# Predictions of a model fitted to DFT for known or invented materials

With ML-DFT-HSE06, we obtain for BaNb2V2O11 (R-3m) an electronic part of the relative permittivity (ε_el) of 4.14.

With ML-DFT-HSE06, we obtain for Cs5AlCu6HgF23 (Cm) a predicted energy band gap of 2.11 eV.